Machine-learning estimates, not calculations

rutile SnO2, Co at an interstitial site with Sc at a site normally held by Sn as its nearest neighbour; ML-HSE06; binding energy (positive if they attract) (Fermi level at mid-gap): 1.4 eV
bulk 2H-WSe2, first-neighbour pair formed by O substituting for Se and the Te_Se substitutional defect; ML-HSE06; binding energy with the Fermi level at the valence band's top: 0.1 eV
C [Fd-3m], Cr on C's site next to Ga on C's site; ML-HSE06; Fermi-level-dependent binding energy at the conduction band's bottom: -0.76 eV
bixbyite In2O3 [Ia-3], F on O's site next to interstitial O; surrogate HSE06; binding energy (positive if they attract) (between neutral defects): 0.34 eV
HfZrO4 [Pc], As_O substitution next to a Co_i interstitial, an ordered alloy; estimated HSE06; binding energy for As_O(+3) + Co_i(+2) → As_O–Co_i(+5): -0.36 eV
AlAs, interstitial Zn carrying total charge +2, zinc-blende; estimated r2SCAN; long-range migration barrier: 0.52 eV
monoclinic HfO2, nearest-neighbour configuration of one O atom in an interstitial position and a single Hf vacancy; ML-estimated HSE06; binding energy of the pair in charge state +1: 2.09 eV
silicon, complex of Au substituting for Si and Pt at a Si site; ML-estimated HSE06; binding energy of the -2 complex: 1.39 eV
SiGe, ordered as zinc blende (the real alloy is random), one Na atom in an interstitial position and an extra Ni atom between lattice sites side by side; surrogate HSE06; neutral binding energy: 0.12 eV
alpha-Al2O3 [R-3c], single W atom replacing Al and Na at a site normally held by Al side by side; estimated HSE06; binding energy of the pair in charge state -2: 0.21 eV
4H-SiC, single S atom replacing C as a nearest neighbour of Cl on the C sublattice; estimated HSE06 (remark: shallow levels aren't counted); +5/+4 transition level relative to the CBM (downward): 2.12 eV
TiC, substitutional P on the C sublattice diffusing with a C vacancy, rock-salt; surrogate r2SCAN; migration barrier: 4.38 eV
β-Ga2O3, W on Ga's site next to interstitial O; estimated HSE06; binding energy of the complex formed via W_Ga(0) + O_i(0) → W_Ga–O_i(0): 2.03 eV
wurtzite AlN, V_N defect next to Sn at a site normally held by Al; surrogate HSE06; binding energy (positive if they attract) (Fermi level at mid-gap): 0.47 eV
ZrO2, interstitially diffusing Fe in the +4 charge state, tetragonal; surrogate r2SCAN; hopping barrier for long-range diffusion: 2.34 eV
cubic Y2O3, nearest-neighbour pair of substitutional C on the Y site and a single F atom replacing O; ML-HSE06; binding energy (positive if they attract) (C_Y(-1) + F_O(+1) → C_Y–F_O(0)): 1.19 eV